Neural-network predictions for known or invented materials:

When an interstitial H atom in SrO₂ [C2/c, #15] is calculated with ML-hybrid DFT (HSE06) (remark: further charges may be stable), the (0/1-) level relative to the valence band maximum is 1.36 eV.
We ran ML-DD-RSH-CAM on Mg replacing In in In₆WO₁₂ [R3̄, #148] (remark: further charges may be stable) and found that its (0/1-) level relative to the valence band maximum is 1.98 eV.
We ran ML-DFT (r2SCAN) on GaZr₆N₃ [P2₁/m, #11] and found that its heat of formation is -1.30 eV/atom.
We ran ML-DFT (r2SCAN) on the (310) surface plane of Y₂GeO₃S₂ [I4/m, #87] and found that its ionization potential is 5.73 eV.